Machine-learning estimates, not calculations

At the ML-estimated r²SCAN+rVV10 level, Cd(0001) (P6_3/mmc) grown on Ac2O3(0001) (P-3m1) (remark: this method failed a lab check: work of separation) shows a work of separation of 0.69 J/m². At the ML-estimated r²SCAN+rVV10 level, TaS2(0001) (P6_3/mmc) grown on CaF2(111) (Fm-3m) (remark: this method failed a lab check: work of separation) shows a work of separation of 0.24 J/m². According to ML-estimated r²SCAN+rVV10, Li(111) (Im-3m) grown on Y4C5(010) (Pbam) has a work of separation of 2.16 J/m². According to ML-estimated r²SCAN+rVV10, Ag3Sn(021) (Pmmn) grown on RuB2(100) (Pmmn) has a work of separation of 2.48 J/m². At the ML-estimated r²SCAN+rVV10 level, Ag2SO4(011) (Fddd) grown on ZnGeAs2(110) (I-42d) shows a work of separation of 1.06 J/m². At the ML-estimated r²SCAN+rVV10 level, Ti2O(01-11) (P-3m1) grown on Sr(10-11) (P6_3/mmc) shows a work of separation of 1.27 J/m². According to ML-estimated r²SCAN+rVV10, YNi2(111) (Fd-3m) grown on FeGa3(111) (P4_2/mnm) (remark: this method failed a lab check: work of separation) has a work of separation of 3.52 J/m². At the ML-estimated r²SCAN+rVV10 level, P4/nmm SrTiN2(001) on P213 ZrOS(100) shows a work of separation of 2.07 J/m².